Formula & Space group & System & Method & Remark & (0/+) charge transition level above the VBM [eV] \\
\hline
La₂ScAlO₆ & P2₁/c, no. 14 & lanthanum-site magnesium & ML-r2SCAN with HSE06 band edges & further charges may be stable & 0.66 \\